Machine-learning estimates, not calculations

At the ML-hybrid DFT (HSE06) level, a pair made of a B vacancy and B-site Ta in boron nitride (space group F-43m) shows a pair binding energy (energy released on pairing) for Ta<sub>B</sub><sup>•</sup> + V<sub>B</sub>′′′ -> (Ta<sub>B</sub>-V<sub>B</sub>)′′ of 3.67 eV. At the ML-hybrid DFT (HSE06) level, a pair made of a Ni interstitial and a Li interstitial in tetragonal STO shows a pair binding energy (energy released on pairing) for Li<sub>i</sub><sup>•</sup> + Ni<sub>i</sub><sup>×</sup> -> (Li<sub>i</sub>-Ni<sub>i</sub>)<sup>•</sup> of 0.05 eV.